Values estimated by a neural network (not calculations).

Compound & Space group & Case & Functional & IP [eV] \\
\hline
BeCdZn2Se4 & I-42m & (110) surface, from the bulk band edges & ML-r²SCAN+rVV10 & 6.0 \\
BaSn(OH)$_6$ & P2$_1$/c, monoclinic & (001) facet, from the bulk band edges & ML-r2SCAN & 6.3 \\
GaSiAsSe & R3m & (11-20) surface, from the bulk band edges & ML-r²SCAN+rVV10 & 5.1 \\
HfVO$_4$ & P2/c, monoclinic & (11$\bar{1}$) facet, from the bulk band edges & ML-HSE06 & 7.2 \\
Cd2ZnS2Se & Cmc21 & (100) surface, from the bulk band edges & ML-HSE06 & 6.5 \\
(100)-oriented Cs2LiSbCl6 surface & Fm-3m & from the bulk band edges & ML-HSE06 & 5.6 \\
SrCa3Sn3GeO12 & Cmcm & (100) surface, from the bulk band edges & ML-r²SCAN+U & 5.7 \\
LiSr$_4$B$_3$N$_6$ & Im$\bar{3}$m, cubic & (211) facet, from the bulk band edges & ML-HSE06 & 3.3 \\
AgBeSeO4F(001) surface & Cc & from the bulk band edges & ML-r2SCAN & 7.5 \\
BaMnPF & P4/nmm & (001) surface, from the bulk band edges & ML-HSE06 & 3.1 \\
In$_2$SnTe & I$\bar{4}$2d, tetragonal & (110) facet, from the bulk band edges & ML-HSE06 & 4.7 \\
Y$_3$ScAl$_4$O$_{12}$ & Pm, monoclinic & (10$\bar{1}$) facet, from the bulk band edges & ML-r2SCAN & 6.8 \\
MgZn$_4$Se$_4$S & Imm2, orthorhombic & (100) facet, from the bulk band edges & ML-HSE06 & 6.4 \\
AlS & R$\bar{3}$m, rhombohedral & (01$\bar{1}$2) facet, from the bulk band edges & ML-HSE06 & 6.0 \\
K$_3$Sn$_2$Bi$_2$Au & P$\bar{4}$2m, tetragonal & (110) facet, from the bulk band edges & ML-HSE06 & 3.0 \\
SrYCuSe$_3$ & Cmcm, orthorhombic & (010) facet, from the bulk band edges & ML-r²SCAN+rVV10 & 3.1 \\
CuCrO$_2$ & R$\bar{3}$m, rhombohedral & (11$\bar{2}$0) facet, from the bulk band edges & ML-r²SCAN+U & 4.6 \\
TlBe$_2$GaSe$_4$ & I$\bar{4}$2m, tetragonal & (213) facet, from the bulk band edges & ML-HSE06 & 5.7 \\
BaCo2(PO4)2 & R-3 & (07-72) surface, from the bulk band edges & ML-r²SCAN+U & 6.6 \\
HfZr$_2$N$_4$ & Fd$\bar{3}$m, cubic & (100) facet, from the bulk band edges & ML-r2SCAN & 4.6 \\
CsK$_2$TeCl & Cmcm, orthorhombic & (131) facet, from the bulk band edges & ML-HSE06 & 3.9 \\
CaUO4 & Fd-3m & (211) surface, from the bulk band edges & ML-r2SCAN & 6.6 \\
Sn$_4$Ge$_4$SeS$_7$ & Pbcn, orthorhombic & (210) facet, from the bulk band edges & ML-r²SCAN+rVV10 & 5.0 \\
Al$_9$B$_{10}$C$_{12}$N$_{11}$ & R3m, rhombohedral & (11$\bar{2}$0) facet, from the bulk band edges & ML-HSE06 & 5.2 \\